## CaYNiTaO6 in P21, #4
ML-r2SCAN+U and HSE06 results
ε_inf: 4.2

## La2Y3Mo5O20 in P1, #1
ML-r2SCAN results
E_f: -2.9 eV per atom

## P-3m1 Ge2As2Te5(0001) on I-42d CuGaS2(110)
ML-r2SCAN+rVV10 with HSE06 band edges results
valence-band offset (film minus the substrate): 0.5 eV

## Y2OBr2 in P-3m1, (01-13) surface
ML-r2SCAN results
WF: 2.9 eV

## CaIn2Se4 in Fddd, #70
ML-r2SCAN+rVV10 results
E_f: -1.1 eV per atom

## CoNi12Ga3 in P4/mmm, #123
ML-r2SCAN results
intraband plasma frequency: 3.8 eV

## glassy C-H (40 at.% H, balance C, mass density 1.887 g cm⁻³)
ML-r2SCAN+rVV10 results
remark: a learned potential made the glass
formation energy: 0.2 eV per atom

## PbS in Pnma, #62, Bi substitutional on Pb
an ML model of the study of a defect (r2SCAN+rVV10, against HSE06's band edges) results
remark: further charges may be stable
mid-gap defect formation energy in the most favourable chemical-potential limit: -0.1 eV

## Ta5Ge3 (110) on top of Cu2HgSiS4 (010)
ML-r2SCAN+rVV10 with HSE06 band edges results
remark: this method failed a lab check
n-type SBH: 0.7 eV

## Hf2Zr2FeCu in Fm-3m
ML-r2SCAN results
ρ(300 K): 49 uOhm cm

## NaSbO2 in P63/mmc, #194
ML-r2SCAN results
mean κ_lat at 300 K with no phonon–isotope scattering (r2SCAN phonon BTE): 5 W m⁻¹ K⁻¹

## glassy Al0.63Te0.19Bi0.18O1.595
ML-r2SCAN+rVV10 results
remark: a learned potential made the glass
Young's modulus E: 91 GPa

## Bi3OSe2 in P-3m1, #164
ML-r2SCAN+D4 results
estimated energy gap: 0.0 eV

## MgCd3Sb3As in Pna21, #33
ML-r2SCAN+rVV10 results
estimated energy gap: 0.6 eV

## LaBeB5 in P4mm, neutral La vacancy, La-rich
ML-r2SCAN results
formation energy: 4.8 eV

## NaSi6O2Br4 in R-3c, #167, for T = 300 K
ML-r2SCAN+rVV10 results
κ_L (isotopically pure): 2.0 W m⁻¹ K⁻¹

## MgSnP2F14 in R3m, #160
ML-HSE06 results
estimated energy gap: 6.9 eV

## Sr4Zr4O11 in P1, #1
ML-r2SCAN results
estimated energy gap: 0.6 eV

## RbWO3 in Pm-3m
ML-r2SCAN+rVV10 results
modulus of rigidity: 142 GPa

## Mg2Cr2S5 in Pmm2
ML-DD-r2SCANH with spin-orbit coupling results
estimated energy gap: 2.1 eV

## Sr2LaMg3In3Ag3 in Immm
ML-r2SCAN results
incompressibility: 45 GPa

## Pt3Pb/Si (001) Schottky junction, with Ga segregated at the interface
ML-r2SCAN with HSE06 band edges results
remark: this method failed a lab check
n-type SBH: 0.7 eV

## CdBeS2 in Pna21
ML-r2SCAN results
static relative permittivity: 9

## Lu deposited on a-HfO2
ML-r2SCAN results
remark: a learned potential made the glass
unrelaxed interfacial separation energy per unit area: 4.5 J/m²

## bilayer MgIn2Se4
ML-r2SCAN+rVV10 results
remark: this method failed a lab check
reversible work of separation per unit interface area: 0.26 J/m²

## junction between ZnCdSe (50% Zn) and Hg0.3125Zn0.6875S0.0625Te0.9375 on a (001) InP substrate
ML-HSE06+SOC results
remark: this method failed a lab check
valence-band offset (first layer minus the second layer): -1.2 eV

## ZnSnO3 in R3c, Cd on Zn's site, in the growth that favours it most
ML-r2SCAN with HSE06 band edges results
remark: further charges may be stable
defect formation energy E^f for a mid-gap Fermi level: 0.3 eV

## Sr2AlGeSb in P21/m, #11
ML-r2SCAN results
E_f: -0.8 eV per atom

## (31-1)-oriented Pb5Zn4 surface in C2/m, #12
ML-r2SCAN+rVV10 results
WF: 4.0 eV

## glassy As21Ge36S31Si12
ML-r2SCAN+D3 results
remark: a learned potential made the glass
formation energy: -0.1 eV per atom

## Y2MgZn3In4 in P-4m2, #115
ML-r2SCAN results
intraband plasma frequency: 4.2 eV

## LiBa3LaIrO9 in P63mc, #186
ML-HSE06 results
estimated energy gap: 1.2 eV